Machine-learning estimates for possibly hypothetical materials (not simulated directly).

Crystal & Space group & Method & Remark & Largest magnetic moment from the spin density integrated over an atomic sphere [μB] \\
\hline
VPd$_{12}$Sn$_3$ & P4/mmm, tetragonal & ML-r2SCAN & - & 1.63 \\
Co$_2$Te$_3$ & Cc, monoclinic & ML-r2SCAN & - & 1.35 \\
HfV$_2$Ga$_4$ & I4/mmm, tetragonal & ML-r2SCAN & - & 1.38 \\
ZnMn$_2$Sb$_2$ & P$\bar{3}$m1, trigonal & ML-r2SCAN+rVV10 & - & 4.06 \\
NdGaCo$_5$Ge$_5$ & P4/mmm, tetragonal & ML-r2SCAN & 4f moments left out & 0.91 \\
TiTa$_5$Mo$_6$ & Immm, orthorhombic & ML-r2SCAN & - & 0.42 \\
Sr$_3$Ru$_2$O$_7$ & P$\bar{6}$2m, hexagonal & ML-r2SCAN & - & 1.06 \\
Mn$_4$PC$_3$S$_{20}$ & P1, triclinic & ML-r2SCAN+U+rVV10 & - & 3.26 \\
Mn2Co2InIrAl2 & P-4m2 & ML-r2SCAN & - & 3.56 \\
Fe$_6$WGe$_2$ & P$\bar{1}$, triclinic & ML-r2SCAN & - & 2.75 \\
CaCe3Bi4O12 & Pm & ML-r2SCAN+U & - & 0.68 \\
ScMnCd$_2$ & Pmmm, orthorhombic & ML-r2SCAN & - & 4.01 \\
VIn$_3$Ni$_6$P$_6$ & P4/mmm, tetragonal & ML-r2SCAN & - & 1.21 \\
BaCrO$_3$ & P2$_1$/m, monoclinic & ML-r2SCAN+U & - & 1.59 \\
NbZn4Mn5 & P4/mmm & ML-r2SCAN & - & 3.74 \\
CrPt$_4$ & R$\bar{3}$m, rhombohedral & ML-r2SCAN & - & 2.96 \\
La$_{10}$GaGe$_{12}$Ru$_2$ & R$\bar{3}$m, rhombohedral & ML-r2SCAN & - & 0.41 \\
Sr$_3$MnHf$_2$O$_9$ & P$\bar{3}$m1, trigonal & ML-r2SCAN+U & - & 2.61 \\
CaMoSn & P4/nmm, tetragonal & ML-r2SCAN & - & 0.35 \\
WNbMnFe & F$\bar{4}$3m, cubic & ML-r2SCAN & - & 2.13 \\
FeGeCrO$_6$ & P4$_2$nm, tetragonal & ML-r2SCAN+U & - & 3.71 \\
Ba$_2$MnPd$_3$Bi$_4$ & P$\bar{4}$m2, tetragonal & ML-r2SCAN & - & 4.26 \\
Sr$_4$CoCu$_4$Ru & R3m, rhombohedral & ML-r2SCAN & - & 1.70 \\
Ti$_4$MnIr & P4/mmm, tetragonal & ML-r2SCAN & - & 1.99 \\